{"compound": "glassy Ga5Ge29S66 (at.%)", "method": "ML-r²SCAN with HSE06's shift", "remark": "a learned potential made the glass; this method failed a lab check", "estimated band gap energy by the Tauc method [eV]": 2.3}
{"compound": "C15H10BF2NO", "space_group": "P-1", "method": "ML-r²SCAN+rVV10", "formation enthalpy [eV/atom]": -0.3}